ML-r2SCAN+rVV10 predicts that non-crystalline Ta$_{0.35}$Zr$_{0.23}$Y$_{0.21}$Ti$_{0.21}$O$_{x}$ (remark: a learned potential made the glass) has an average coordination number of the cations of 6.19.
ML-r2SCAN+rVV10 predicts that non-crystalline hafnium tin oxide (Sn/(Hf+Sn) = 0.15) (remark: a learned potential made the glass) has an average coordination number of the cations of 6.35.
ML-r2SCAN+rVV10 gives non-crystalline Sn$_{0.48}$In$_{0.26}$Ga$_{0.18}$Zn$_{0.08}$O$_{x}$ (remark: a learned potential made the glass) an average coordination number of the cations of 5.52.
ML-r2SCAN+rVV10 predicts that non-crystalline calcium silicon aluminum oxynitride (Ca$_{0.4}$Si$_{0.38}$Al$_{0.22}$O$_{1.381}$N$_{0.073}$) (remark: a learned potential made the glass) has an average coordination number of the cations of 4.88.
ML-r2SCAN+rVV10 predicts that non-crystalline zinc indium gallium oxide (In/(Zn+In+Ga) = 0.26, Ga/(Zn+In+Ga) = 0.16) (remark: a learned potential made the glass) has an average coordination number of the cations of 4.57.
ML-r2SCAN+rVV10 gives non-crystalline ZrHfSiTiO$_{x}$ (Zr:Hf:Si:Ti = 47:19:19:15) (remark: a learned potential made the glass) an average coordination number of the cations of 5.84.
ML-r2SCAN+rVV10 gives amorphous Ta85Y15 oxide (remark: a learned potential made the glass) an average coordination number of the cations of 5.85.
ML-r2SCAN+rVV10 predicts that non-crystalline Ge$_{0.44}$Pb$_{0.21}$Ti$_{0.21}$La$_{0.14}$O$_{x}$ (remark: a learned potential made the glass) has an average coordination number of the cations of 5.17.
ML-r2SCAN+rVV10 predicts that non-crystalline Zr$_{0.44}$Bi$_{0.41}$Nb$_{0.15}$O$_{x}$ (remark: a learned potential made the glass) has an average coordination number of the cations of 5.89.
ML-r2SCAN+rVV10 gives amorphous Si41B29Zr30 oxynitride with 24% N (remark: a learned potential made the glass) an average coordination number of the cations of 4.28.
ML-r2SCAN+rVV10 gives non-crystalline Si$_{0.62}$Ca$_{0.22}$Al$_{0.16}$O$_{x}$ (remark: a learned potential made the glass) an average coordination number of the cations of 4.48.
ML-r2SCAN+rVV10 predicts that non-crystalline HfAlO$_{x}$ (Hf:Al = 85:15) (remark: a learned potential made the glass) has an average coordination number of the cations of 6.18.
ML-r2SCAN+rVV10 predicts that non-crystalline Hf$_{0.6}$Al$_{0.26}$Zr$_{0.14}$O$_{x}$ (remark: a learned potential made the glass) has an average coordination number of the cations of 6.01.
ML-r2SCAN+rVV10 predicts that amorphous Co64Al36 oxide (remark: a learned potential made the glass) has an average coordination number of the cations of 4.68.
ML-r2SCAN+rVV10 gives non-crystalline Sn$_{0.74}$Zn$_{0.18}$W$_{0.08}$O$_{x}$ (remark: a learned potential made the glass) an average coordination number of the cations of 5.59.
ML-r2SCAN+rVV10 predicts that non-crystalline hafnium zirconium silicon oxynitride (Hf$_{0.42}$Zr$_{0.36}$Si$_{0.22}$O$_{1.556}$N$_{0.296}$) (remark: a learned potential made the glass) has an average coordination number of the cations of 5.76.
ML-r2SCAN+rVV10 gives non-crystalline TaTiSiO$_{x}$ (Ta:Ti:Si = 87:10:3) (remark: a learned potential made the glass) an average coordination number of the cations of 5.55.
ML-r2SCAN+rVV10 predicts that non-crystalline Al$_{0.63}$Sc$_{0.28}$W$_{0.09}$O$_{x}$ (remark: a learned potential made the glass) has an average coordination number of the cations of 5.03.
ML-r2SCAN+rVV10 predicts that amorphous Hf47Pb43Al10 oxide (remark: a learned potential made the glass) has an average coordination number of the cations of 5.27.
ML-r2SCAN+rVV10 predicts that non-crystalline HfTiO$_{x}$ (Hf:Ti = 58:42) (remark: a learned potential made the glass) has an average coordination number of the cations of 6.14.
ML-r2SCAN+rVV10 predicts that amorphous Al72Hf28 oxynitride with 23% N (remark: a learned potential made the glass) has an average coordination number of the cations of 4.86.
ML-r2SCAN+rVV10 predicts that non-crystalline Zn$_{0.46}$In$_{0.3}$W$_{0.2}$Si$_{0.04}$O$_{x}$ (remark: a learned potential made the glass) has an average coordination number of the cations of 4.89.
ML-r2SCAN+rVV10 predicts that non-crystalline In$_{0.74}$Sn$_{0.16}$Ca$_{0.1}$O$_{x}$ (remark: a learned potential made the glass) has an average coordination number of the cations of 5.69.
ML-r2SCAN+rVV10 predicts that non-crystalline NbCaScO$_{x}$ (Nb:Ca:Sc = 77:15:8) (remark: a learned potential made the glass) has an average coordination number of the cations of 5.80.